Estimated by a model fitted to DFT

ML-r2SCAN+rVV10 predicts that ScAl₃(111) [Pm-3m] on a Dy(0001) [P6₃/mmc] substrate has a work of separation of 2.4 J/m².

ML-r2SCAN+rVV10 gives RuAs₂(001) [Pnnm] on an AgCuS(100) [Cmcm] substrate a work of separation of 1.3 J/m².

ML-r2SCAN+rVV10 gives YB₆(111) [Pm-3m] on a Ga₂O₃(0001) [R-3c] substrate (remark: this method failed a lab check: work of separation) a work of separation of 1.5 J/m².

ML-r2SCAN+rVV10 gives ZrTe₂(0001) [P-3m1] on a Nb₂Se₃(10-1) [P2₁/m] substrate a work of separation of 0.3 J/m².

ML-r2SCAN+rVV10 gives TiAl₃(001) [I4/mmm] on a Nb₂Se₉(001) [P-1] substrate (remark: this method failed a lab check: work of separation) a work of separation of 2.1 J/m².

ML-r2SCAN+rVV10 predicts that Fm-3m HfB12(111) on R-3m TlSbTe2(01-12) (remark: this method failed a lab check: work of separation) has a work of separation of 1 J/m².

ML-r2SCAN+rVV10 gives P63/mmc Nb2GaC(0001) on Fm-3m LaSe(100) a work of separation of 2 J/m².

ML-r2SCAN+rVV10 gives Y₂C₃(100) [I-43d] on a NbN(10-10) [P-6m2] substrate a work of separation of 2 J/m².